ZrTe2/monolayer SnO
functional: ML-r2SCAN+rVV10
work per unit area to rigidly separate the interface: 0.2 J/m^2

monolayer GeS on graphite
functional: ML-r2SCAN+rVV10
work per unit area to rigidly separate the interface: 0.3 J/m^2

Ir(100)/monolayer HfS2
functional: ML-r2SCAN+rVV10
work per unit area to rigidly separate the interface: 2.0 J/m^2

Ti(0001)/monolayer PtSe2
functional: ML-r2SCAN+rVV10
work per unit area to rigidly separate the interface: 3.9 J/m^2

monolayer h-BN on Ir(111)
functional: ML-r2SCAN+rVV10
work per unit area to rigidly separate the interface: 0.4 J/m^2

NiAl(110)/monolayer BiOCl
functional: ML-r2SCAN+rVV10
work per unit area to rigidly separate the interface: 0.3 J/m^2

In(101)/monolayer MoS2
functional: ML-r2SCAN+rVV10
work per unit area to rigidly separate the interface: 0.5 J/m^2

monolayer PdSe2 on Ru(0001)
functional: ML-r2SCAN+rVV10
work per unit area to rigidly separate the interface: 3.4 J/m^2

Au(100)/monolayer MoTe2
functional: ML-r2SCAN+rVV10
work per unit area to rigidly separate the interface: 0.9 J/m^2

Pt(100)/monolayer SnSe2
functional: ML-r2SCAN+rVV10
work per unit area to rigidly separate the interface: 3.2 J/m^2

monolayer ZrSe2 on Ir(110)
functional: ML-r2SCAN+rVV10
work per unit area to rigidly separate the interface: 1.9 J/m^2

TaSe2/monolayer MoSe2
functional: ML-r2SCAN+rVV10
work per unit area to rigidly separate the interface: 0.3 J/m^2